ML-r2SCAN meta-GGA gives PbCdMg14 (No. 12) a crystallographic density Dx of 3.0 g cm⁻³.

ML-HSE06 hybrid DFT gives SrWC2 (I-42d) a crystallographic density Dx of 7.1 g cm⁻³.

ML-r²SCAN+rVV10 gives PuAg2At6 (No. 12) a crystallographic density Dx of 8.1 g cm⁻³.

ML-r2SCAN meta-GGA predicts that WTi9 (No. 65) has a crystallographic density Dx of 6.0 g cm⁻³.

ML-r²SCAN+rVV10 predicts that Pa2SrS6 (No. 162) has a crystallographic density Dx of 4.8 g cm⁻³.

ML-r²SCAN+rVV10 predicts that BiSc7KS10 (No. 139) has a crystallographic density Dx of 3.7 g cm⁻³.

ML-r²SCAN+rVV10 gives MgPNSe2 (No. 132) a crystallographic density Dx of 3.6 g cm⁻³.

ML-r²SCAN+U gives Mo2Mn3SrF12 (No. 136) a crystallographic density Dx of 4.1 g cm⁻³.

ML-r²SCAN+rVV10 gives Sc3AsSe3 (I4132) a crystallographic density Dx of 4.7 g cm⁻³.

ML-r2SCAN meta-GGA gives Ca4Mg13Al12 (I-43m) a crystallographic density Dx of 2.1 g cm⁻³.

ML-r2SCAN meta-GGA gives Hf2In2CoRuRh2 (P4/nmm) a crystallographic density Dx of 12 g cm⁻³.

ML-r2SCAN meta-GGA gives RuAg3 (Pm-3m) a crystallographic density Dx of 11 g cm⁻³.

ML-r2SCAN meta-GGA predicts that In6Ni6La (No. 100) has a crystallographic density Dx of 8.7 g cm⁻³.

ML-r2SCAN meta-GGA gives PdSn4NiCo7 (No. 166) a crystallographic density Dx of 10 g cm⁻³.

ML-r²SCAN+rVV10 gives Ba3Zn2In3Ag6Se14 (I-42m) a crystallographic density Dx of 6.1 g cm⁻³.

ML-r²SCAN+rVV10 gives Cu4Ge3Bi (I-4m2) a crystallographic density Dx of 8.4 g cm⁻³.